These calculated values have been blurred a little, so none is exact.

Approximate r2SCAN+rVV10 puts the work of interfacial separation for Fd-3m YRh2(111) on I4/mcm Zr2Ni(110) at about 4.80 J/m2.
For a pair made of an O self-interstitial and Ti at the Hf position in monoclinic HfO₂ (P2₁/c, No. 14), the approximate HSE06 hybrid DFT (2−/3−) CTL above the VBM is 3.5 eV.
Here the interface segregation energy with respect to a bulk-like site in In₀.₅Ga₀.₅P for Fe in place of Al, Ga or In at the interface of In0.5Al0.5P on In0.5Ga0.5P(001) (1.55×10¹⁴ per cm²) is given by approximate r2SCAN meta-GGA as about 0.1 eV.
With exchange and correlation described by approximate r2SCAN meta-GGA, the partitioning energy (bulk In₀.₅Ga₀.₅P minus bulk GaAs) for Fe replacing Ga or In at the interface of In₀.₅Ga₀.₅P grown on GaAs(001) (1.56 x 10^14 cm^-2) is -0.35 eV.
For Ga migration by the vacancy mechanism in Nb (Im-3m, bcc, on Nb's site, paired with a vacancy of Nb), the approximate r2SCAN meta-GGA E_mig for 3D diffusion is 0.58 eV.
Estimated rigid work of separation for 1L-GaS supported on Bi(011̄2) (approximate r2SCAN+rVV10): about 0.02 J/m2.
Entry for a pair made of Sb at the Si position and P at the Ge position in zinc-blende Si₀.₅Ge₀.₅ (F4̄3m, No. 216, ordered alloy phase) (remark: P_Ge–Sb_Si(+2) can rearrange into a lower defect): approximate r2SCAN meta-GGA lowest energy found relative to the nearest-neighbour configuration for defects 4.6 Å apart in charge state +2 = -0.3 eV.
The approximate PBE0 value of the (0/−) CTL above the VBM for a pair made of a F interstitial and Sc at the Hf position in baddeleyite-type HfO₂ (remark: Sc_Hf–F_i(0) can rearrange into a lower defect; the host may rearrange around Sc_Hf–F_i(0); the host may rearrange around Sc_Hf–F_i(-1); Sc_Hf–F_i can rearrange into a lower defect) is about 0.98 eV.
Checked the approximate HSE06 hybrid DFT binding energy E_b for (As_Te-As_Te)[+] from As_Te[0] + As_Te[+] (energy released on pairing) for a pair made of As at the Te position and As at the Te position in zinc-blende CdTe (remark: a lower state of As_Te–As_Te(+1) may be missing; the host may rearrange around As_Te(+1)) and got 0.95 eV.
With the approximate r2SCAN+rVV10 with HSE06 band edges functional, the p-type SBH for 1L-MoS₂ supported on NbC(100) (remark: this method failed a lab check: a barrier's change between two contacts, against spectra) works out to about 1.95 eV.
The approximate r2SCAN meta-GGA data give the lowest energy found relative to the nearest-neighbour configuration for defects 3.15 Å apart in charge state -2 for a pair made of Sc at the Si position and B at the C position in 4H-SiC (remark: B_C–Sc_Si can rearrange into a lower defect) as -0.88 eV.
